Estimates, from a fitted model

ML-estimated total thermal conductivity [W/(m K)]
Ti0.06Zr0.94CoSb | 13
Br5RbSr2 | 0.72
Er7ScS12 | 1.5
GaGeTe3 | 1.0
Cd2GaIr2La2 | 8
N12O5P8Y2 | 6.4
SeI | 1.0
AgSb0.66As0.34Se2 | 0.40